Rough figures, taken from calculations and perturbed at random

{"formula": "monoclinic ZrO2", "case": "Nb substituting for Zr immediately neighbouring the La_Zr substitutional defect", "xc": "approximate HSE06", "remark": "the host may rearrange around La_Zr–Nb_Zr(+2); the host may rearrange around La_Zr(+1)", "binding energy associated with La_Zr(+1) + Nb_Zr(+1) → La_Zr–Nb_Zr(+2) [eV]": 0.3}
{"formula": "wurtzite AlN", "sg": "P63mc", "case": "one Hf atom in place of a host Al atom as a nearest neighbour of the Mg-on-Al substitution", "xc": "approximate HSE06", "binding energy for Hf_Al(+1) + Mg_Al(0) → Hf_Al–Mg_Al(+1) [eV]": -0.18}
{"formula": "c-Si", "case": "Si monovacancy with one Zn atom in place of a host Si atom as its nearest neighbour", "xc": "approximate HSE06", "charge-neutral pair binding energy [eV]": 2.71}
{"formula": "wurtzite GaN", "case": "first-neighbour pair formed by the Ga monovacancy and the C-on-Ga substitution", "xc": "approximate HSE06", "pair binding energy (C_Ga(+1) + v_Ga(-2) → C_Ga–v_Ga(-1)) [eV]": 2.24}
{"formula": "β-Ga2O3", "sg": "C2/m", "case": "complex of S on the O site and a Sn_Ga substitution", "xc": "approximate HSE06", "binding energy of the complex formed via S_O(0) + Sn_Ga(+1) → S_O–Sn_Ga(+1) [eV]": 0.15}
{"formula": "zinc-blende GaAs", "case": "complex of As in place of one Ga atom and Zn substituting for Ga", "xc": "approximate HSE06", "binding energy, neutral complex from neutral partners [eV]": 1.28}
{"formula": "α-Al2O3", "sg": "R-3c", "case": "vacancy of O next to a vacancy of O", "xc": "approximate HSE06", "binding energy associated with v_O(+2) + v_O(+2) → v_O–v_O(+4) [eV]": -0.62}
{"formula": "ferroelectric orthorhombic HfO2", "case": "complex of carbon replacing an oxygen atom and tantalum at a hafnium site", "xc": "approximate HSE06", "remark": "some electrons of C_O–Ta_Hf(-7) may be the host's own; C_O–Ta_Hf(-7) may not be converged; some electrons of Ta_Hf(-5) may be the host's own; Ta_Hf(-5) may not be converged", "binding energy (positive if they attract) (C_O(-2) + Ta_Hf(-5) → C_O–Ta_Hf(-7)) [eV]": -0.84}
{"formula": "zinc-blende BAs", "case": "As_B-C_As pair", "xc": "approximate HSE06", "remark": "As_B–C_As(+1) can rearrange into a lower defect; As_B–C_As can rearrange into a lower defect", "pair binding energy for a Fermi level at the valence band's top [eV]": 2.26}